Ba2Co2GeSe2O10 (P21/c) | ML-r²SCAN+U | formation energy per atom: -1.85 eV/atom
amorphous Si64Y21Al15 oxide | ML-DFT-r2SCAN (remark: a learned potential made the glass) | dielectric constant κ (static): 6.90
Np-Mn compound NpMn2 (Fd-3m) | ML-DFT-r2SCAN | room-temperature resistivity: 58 μΩ-cm
BaV4Ni3As3PO24 (P-1) | ML-DFT-r2SCAN (remark: without LO-TO splitting) | highest-frequency Γ mode without LO–TO splitting: 1045 cm⁻¹
Al6Ga4SeSI18(11-23) surface (R3) | ML-DFT-r2SCAN | γ_surf: 0.09 J m-2
film of crystalline NbRu on Al2O3, interfacial oxygen 4.5 nm⁻² | ML-DFT-r2SCAN (remark: a learned potential made the glass; this method failed a lab check) | gate electrode EWF: 4.55 eV
Li(110)/ZnO(10−10) (wurtzite type) interface | ML-r²SCAN+rVV10 with HSE06 band edges | n-type SBH: -0.33 eV
Sr-Ir-Ag compound SrIr2Ag (R-3m) | ML-DFT-r2SCAN | estimated band gap: 0.00 eV
amorphous zirconium silicon lithium oxide (Si/(Zr+Si+Li) = 0.32, Li/(Zr+Si+Li) = 0.12) | ML-r²SCAN+rVV10 (remark: a learned potential made the glass) | per-atom formation energy: -3.32 eV/atom
RhGe2 (rhodium germanide) (P21/c) | ML-DFT-r2SCAN | formation energy per atom: -0.36 eV/atom
Mg8Hg3NbS12 (P1) | ML-DFT-r2SCAN | estimated band gap: 0.40 eV
MgTa6O16 (magnesium tantalum oxide) (Pm), substitutional aluminum on the magnesium site | ML-DFT-HSE06 (remark: further charges may be stable) | E(0/+) - E_VBM: 4.23 eV